Output of a DFT surrogate (not simulated directly):

Q: What does ML-HSE06 hybrid DFT give for BiPrO3 (P2_1/c)?
A: The electronic permittivity is 4.6.

Task: estimate the ML-r2SCAN meta-GGA result for Rb9Li2HgAs3S14 (P-1).
Answer: electronic permittivity by r2SCAN 3.6

Task: estimate the ML-HSE06 hybrid DFT result for Ca2LaVN4 (Pmn21).
Answer: electronic permittivity 5.4

Task: estimate the ML-r2SCAN meta-GGA result for Li3Al2SBr3 (Pm).
Answer: electronic permittivity by r2SCAN 4.3

Q: What does ML-r2SCAN meta-GGA give for ordered Mg0.5Hg0.25Cd0.25Se (I-42m)?
A: The electronic permittivity by r2SCAN is 5.9.

Q: What does ML-r2SCAN and r2SCAN+rVV10 give for GaSiAsTe (P3m1)?
A: The electronic permittivity is 10.

Q: What does ML-r2SCAN+U+rVV10 and PBEsol+U give for Zr2Cu8SiTe11 (Cc)?
A: The electronic permittivity is 13.

Task: estimate the ML-r2SCAN+U result for KNdMnWO6 (P2_1).
Answer: electronic permittivity 4.4

Q: What does ML-HSE06 hybrid DFT give for NaBeN (P4/nmm)?
A: The electronic permittivity is 3.7.

Task: estimate the ML-HSE06 hybrid DFT result for La3Ti8BiO22 (Cm).
Answer: electronic permittivity 5.1

Task: estimate the ML-HSE06 hybrid DFT result for FeTiSnO6 (P2).
Answer: electronic permittivity 6.5

Q: What does ML-r2SCAN meta-GGA give for CsMnS2 (C2/m)?
A: The electronic permittivity by r2SCAN is 5.2.